Machine-learning estimates, not calculations

| Compound | Space group | Case | Theory | Remark | Result |
|---|---|---|---|---|---|
| bixbyite Y2O3 | - | mobile interstitial P [+1] | ML-predicted HSE06 | - | long-range migration barrier 1.57 eV |
| zincite (ZnO) | - | nearest-neighbor pair of Sc in place of one Zn atom and N on the O site | estimated HSE06 | - | binding energy for N_O(-1) + Sc_Zn(+1) → N_O–Sc_Zn(0) 0.75 eV |
| rutile TiO2 | P42/mnm | Fe replacing a Ti atom next to a Hf atom occupying a Ti site | ML-HSE06 | - | binding energy at E_F = the host's own trapped hole's level 0.1 eV |
| β-Ga2O3 | - | nearest-neighbour pair of Li at a site normally held by Ga and a vacancy left by a missing Ga atom | surrogate HSE06 | - | binding energy (positive if they attract) (Li_Ga(-2) + v_Ga(-3) → Li_Ga–v_Ga(-5)) -1.68 eV |
| crystalline InGaZnO4, with Ga and Zn ordered in rows | - | Ar atom at an interstitial site with charge 0 | ML-estimated HSE06 | - | diffusion barrier 0.97 eV |
| 3C-SiC | - | nearest-neighbor pair of interstitial nitrogen and arsenic substituting for silicon | surrogate HSE06 | shallow levels aren't counted | +2/+1 thermodynamic level below the CBM 1.85 eV |
| zinc-blende SiGe | F-43m | Ga_Si-In_Si complex, an ordered alloy | ML-estimated HSE06 | - | E_B (neutral) -0.08 eV |
| m-ZrO2 | - | extra, interstitial Li atom beside a S atom occupying an O site | estimated HSE06 | shallow levels aren't counted | CBM-referenced depth of ε(+3/+1) 3.4 eV |
| zinc-blende InP | - | empty P lattice site in the first coordination shell of the Be interstitial | surrogate HSE06 | shallow levels aren't counted | E(+1/0) − E_VBM 1.3 eV |
| silicon | - | first-neighbour pair formed by the Cl interstitial and B occupying one Si site | ML-predicted HSE06 | - | fixed-charge binding energy for B_Si(-1) + Cl_i(+1) → B_Si–Cl_i(0) 0.77 eV |
| ZrSiO4 | I41/amd | complex of a Na atom at an interstitial site and interstitial Na | ML-estimated HSE06 | - | E_B (neutral) 1.62 eV |
| zinc-blende GaAs | - | N on the As sublattice as a nearest neighbour of F at an interstitial site | surrogate HSE06 | - | binding energy, neutral complex from neutral partners 0.49 eV |